Cs₂Zn₂ZrSe₄O [C2/m, no. 12]
functional: ML-HSE06
estimated band gap: 1.81 eV

Cd₂SiS₄ [I-42m, no. 121]
functional: ML-HSE06+D3
estimated band gap: 3.35 eV

Cs₂AuF₄ [P4/mmm, no. 123]
functional: ML-GW (G₀W₀@r2SCAN)
estimated band gap: 4.41 eV

Mg₄Ni₂Sn₃O₁₅ [P-3m1, no. 164]
functional: ML-HSE06
estimated band gap: 1.25 eV

SrZnGe₂O₆ [C2/c, no. 15]
functional: ML-HSE06
estimated band gap: 4.44 eV

Na₃ZrNbSi₃O₁₂ [Cc, no. 9]
functional: ML-G0W0 with spin-orbit coupling
estimated band gap: 6.19 eV

Tl4Ce3YTe8 [R-3m]
functional: ML-HSE06
estimated band gap: 2.01 eV

Bi(S₂)Cl [P2₁, no. 4]
functional: ML-HSE06
estimated band gap: 2.25 eV